Crystal	Symmetry	System	Theory	Remark	Result
amorphous Sc0.7Si0.3O1.65/GaN stack	-	-	ML-r2SCAN with hybrid band edges	a learned potential made the glass; this method failed a lab check	conduction-edge offset (Sc0.7Si0.3O1.65 minus GaN) 2.54 eV
Pt6Si5(001) (P21/m) on a 4H SiC(0001)A substrate	-	-	ML-r2SCAN+rVV10 with HSE06 band edges	this method failed a lab check	Schottky barrier Φn 1.74 eV
a-Si0.46B0.28Ba0.21Zn0.05O1.6	-	-	ML-r2SCAN+rVV10	a learned potential made the glass	modulus of elasticity 47.0 GPa
FeCoO3	P63/mmc	(10-12) surface	ML-r2SCAN+U	-	γ_surf 1.75 J/m^2